Machine-learning estimates, not calculations

tetragonal Ba$_2$SnO$_4$(001) covered by rock-salt TbAs(100) was studied in ML-predicted r2SCAN+rVV10 (remark: this method failed a lab check: work of separation), where its work of separation equals 1.1 J/m². the Bi$_2$O$_3$(010)–TiN(001) interface was studied in ML-predicted r2SCAN+rVV10 (remark: this method failed a lab check: a work of adhesion's change between two substrates), where its work of separation equals 0.8 J/m². Within ML-predicted r2SCAN+rVV10, Fm-3m LaH2(111) on C2/c LaNbO4(22-1) (remark: this method failed a lab check: work of separation) is found to have a work of separation of 1.5 J/m². trigonal Ta$_2$C(01$\bar{1}$1) covered by hexagonal NbAu$_2$(11$\bar{2}$0) was studied in ML-predicted r2SCAN+rVV10, where its work of separation equals 3.7 J/m². Within ML-predicted r2SCAN+rVV10, monoclinic Pt$_3$Si(110) covered by hexagonal Ru(10$\bar{1}$1) is found to have a work of separation of 4.6 J/m². Within ML-predicted r2SCAN+rVV10, 4H SiC(11$\bar{2}$0) covered by orthorhombic IrSi(011) (remark: this method failed a lab check: work of separation) is found to have a work of separation of 2.9 J/m². α-Mg$_3$Sb$_2$(10$\bar{1}$1) covered by hexagonal PbI$_2$(0001) was studied in ML-predicted r2SCAN+rVV10, where its work of separation equals 0.3 J/m². orthorhombic BaZnF$_4$(010) covered by tetragonal PbTiO$_3$(210) was studied in ML-predicted r2SCAN+rVV10, where its work of separation equals 0.9 J/m².